Estimates from a network trained on simulations for real and hypothetical materials:

BiAg₃S₄ (space group No. 31); ML-HSE06; predicted energy gap 0.0 eV
Sr₃HgOs₃F₂₀ (space group No. 2); ML-HSE06; predicted energy gap 2.1 eV
MgCrSiO5 (space group C2/c); ML-HSE06; predicted energy gap 1.5 eV
KRbCu₆S₄ (space group No. 1); ML-DD-r²SCANH with spin-orbit coupling; predicted energy gap 1.9 eV
GaHgAs3H10C14Cl2 (space group Cm); ML-HSE06; predicted energy gap 3.2 eV
Mg3[BPO4(OH)3]2·6H2O (space group P-1); ML-HSE06; predicted energy gap 7.3 eV
K2PuPtS4 (space group P-1); ML-HSE06; predicted energy gap 1.2 eV
Sr₃ScInSb₄ (space group No. 19); ML-HSEsol; predicted energy gap 1.1 eV
Sr₃Hf₂ZrP₆ (space group No. 12); ML-HSE06; predicted energy gap 0.0 eV
Tm₂CoSb₂ (space group No. 122); ML-HSE06 (remark: 4f levels left out); predicted energy gap 0.0 eV
Ca₁₁CdO₁₂ (space group No. 123); ML-HSE06; predicted energy gap 4.3 eV
Sc₄ZrN₂ (space group No. 194); ML-HSE06; predicted energy gap 0.0 eV
Zn₂GeSiP₄ (space group No. 82); ML-DD-r²SCANH with spin-orbit coupling; predicted energy gap 1.9 eV
Pb₂La₄I₃ (space group No. 164); ML-HSE06; predicted energy gap 0.0 eV
B₂H₉I₄O₅Cl (space group No. 2); ML-HSE06; predicted energy gap 2.9 eV
Ta2ZnNi3O9 (space group P-1); ML-HSE06; predicted energy gap 4.5 eV